Machine-learning estimates for materials that may not exist (not simulated directly):

* amorphous Ni29Fe32Ta24Hf15: ML-r2SCAN meta-GGA (remark: a learned potential made the glass) energy of formation from the elements -0.02 eV per atom
* InSb/InₓAl₁₋ₓSb (x = 0.8125) heterojunction grown on CdTe(001): ML-HSE06 with spin–orbit coupling (remark: this method failed a lab check) VBO (InSb − In₀.₈₁₂₅Al₀.₁₈₇₅Sb) 0.12 eV
* famatinite-type Ga₀.₇₅Al₀.₂₅As, oxygen atom occupying an arsenic lattice site, at the chemical potential limit most favorable to the defect: ML-r2SCAN with HSE06 band edges (remark: further charges may be stable) E_form (E_F at midgap) 3.47 eV
* P63/mmc Li3P(0001) on Fm-3m ZrO2(111): ML-r2SCAN+rVV10 with HSE06 band edges VBO (Li₃P − ZrO₂) 3.98 eV